Machine-learning estimates, not calculations

Crystal  Theory  Remark  Result
Fm3̄m DyH₂(110)/P2₁/c TaON(100)  ML-estimated r2SCAN+rVV10  this method failed a lab check: work of separation  work of separation per unit area 1.73 J/m^2
W(110)/NiGe(210) (MnP type)  ML-estimated r2SCAN+rVV10  this method has passed no lab check, and failed one on pairs that react  interface separation energy 3.61 J/m^2
P6̄m2 WC(112̄0)/P6₃/mmc Ti₃Al(0001)  ML-estimated r2SCAN+rVV10  -  work of separation per unit area 5.92 J/m^2
P63/mmc Ti2AlC(0001) on R-3m NaYS2(10-14)  ML-estimated r2SCAN+rVV10  this method failed a lab check: work of separation  work of separation per unit area 1.64 J/m^2
Fm-3m Al(111) on P6/mmm HfB2(11-20)  ML-estimated r2SCAN+rVV10  -  work of separation per unit area 3.37 J/m^2
Cmcm HfSi₂(010)/Fm3̄m TbAs(100)  ML-estimated r2SCAN+rVV10  -  work of separation per unit area 1.94 J/m^2
Cmcm Hf₃AlN(001)/Pnna BiTaO₄(010)  ML-estimated r2SCAN+rVV10  this method failed a lab check: work of separation  work of separation per unit area 1.96 J/m^2
P6/mmm ThNi2(10-11) on C2/c Ta2O5(100)  ML-estimated r2SCAN+rVV10  this method failed a lab check: work of separation  work of separation per unit area 1.71 J/m^2